Approximate values from a learned model for real and hypothetical materials

ML-r2SCAN+U run on Ga₂CoTeO₆ (C2/c, monoclinic) finished: valence-band separation Ev1 − Ev2 within the VBM spin channel = 0.005 eV
ML-r2SCAN+U run on Li4MnBiO6 (C2) finished: valence-band separation Ev1 − Ev2 within the VBM spin channel = 1.301 eV
ML-r2SCAN+U run on Al5Mo3W2O15 (R3m) finished: valence-band separation Ev1 − Ev2 within the VBM spin channel = 0.020 eV
ML-r2SCAN+U run on MgCr3O(AsO4)3 (P21/m) finished: valence-band separation Ev1 − Ev2 within the VBM spin channel = 0.030 eV
ML-r2SCAN+rVV10 run on UPbCs₂Te₄ (P2/m, monoclinic) finished: valence-band separation Ev1 − Ev2 within the VBM spin channel = 0.226 eV
ML-r²SCAN run on RuKTl₂F₆ (C2/m, monoclinic) finished: valence-band separation Ev1 − Ev2 within the VBM spin channel = 0.020 eV
ML-r2SCAN+U run on Co2PtS3O2 (Imm2) finished: valence-band separation Ev1 − Ev2 within the VBM spin channel = 0.204 eV
ML-r2SCAN+U run on TeCrInO₆ (P2₁, monoclinic) finished: valence-band separation Ev1 − Ev2 within the VBM spin channel = 0.015 eV
ML-r²SCAN run on Cu₃Sn₂B₄O₁₁ (P2/c, monoclinic) finished: valence-band separation Ev1 − Ev2 within the VBM spin channel = 0.002 eV
ML-r2SCAN+U+rVV10 run on CrCaCsCl₆ (P312, trigonal) finished: valence-band separation Ev1 − Ev2 within the VBM spin channel = 0.007 eV
ML-r2SCAN+U run on PuLaBaO₆ (P3̄1c, trigonal) finished: valence-band separation Ev1 − Ev2 within the VBM spin channel = 0.009 eV
ML-r²SCAN run on KAlCr4S8 (F-43m) finished: valence-band separation Ev1 − Ev2 within the VBM spin channel = 0.000 eV